Estimates from a network trained on simulations for real and hypothetical materials (not calculations):

We ran ML-r²SCAN on amorphous (HfO2)0.718(Al2O3)0.105(ZnO)0.177 (remark: a learned potential made the glass) and found that its dielectric constant κ (static) is 16.8.
We ran ML-r²SCAN on the (110) Y6Ru5Rh surface [Cmmm] and found that its work function is 3.38 eV.
When the crystalline Pt3Ni–a-HfO2 interface is calculated with ML-r²SCAN (remark: a learned potential made the glass; this method failed a lab check), the effective metal work function is 5.19 eV.
We ran ML-r2SCAN+rVV10 on C2Te5 in bilayer form (remark: this method failed a lab check) and found that its energy per unit area required to separate the layers is 0.322 J/m^2.
When the (100) Tl2Li(CO3)2·4H2O surface [P21/c] (from the bulk band edges) is calculated with ML-HSE, the ionisation energy is 6.73 eV.
We ran ML-r2SCAN+rVV10 on amorphous Ti55As15Sb4S26 (remark: a learned potential made the glass) and found that its volumetric mass density is 4.73 g/cm3.
We ran ML-r2SCAN+rVV10 on BiSnS2Cl [R-3] and found that its effective mass of electrons is 0.36 mₑ.
We ran ML-r²SCAN on the (100) surface of Ta2RuPd [P4/mmm] and found that its work function is 4.16 eV.
We ran ML-r²SCAN on Ni4In2Zn2Si [I4mm] and found that its heat of formation is -0.23 eV per atom.
When monolayer WSi2N4 on TaN(110) is calculated with ML-r2SCAN+rVV10 with HSE06 band edges (remark: this method failed a lab check), the ΦBn is 0.46 eV.
When HoPb2Sn2 [Pmma] is calculated with ML-r2SCAN+rVV10, the bulk modulus is 55 GPa.
When hexagonal Pt2Si3(10-10) grown on PbFCl-type LaSF(001) is calculated with ML-r2SCAN+rVV10 (remark: this method failed a lab check), the work per unit area to separate the interface into two free surfaces is 0.79 J/m^2.
We ran ML-r2SCAN with HSE06 band edges on GaN(000-1) covered by LaZn4 (remark: this method failed a lab check) and found that its ΦBn is 1.19 eV.
We ran ML-r2SCAN+rVV10 on MgGe4C3N2 [I-4m2] and found that its shear modulus is 119 GPa.
When amorphous (SiO2)0.604(P2O5)0.188(B2O3)0.154(SrO)0.054 is calculated with ML-r²SCAN (remark: a learned potential made the glass), the dielectric constant κ (static) is 4.36.
We ran ML-r2SCAN+rVV10 on Mn2Bi2S5 in bilayer form (remark: this method failed a lab check) and found that its energy per unit area required to separate the layers is 0.360 J/m^2.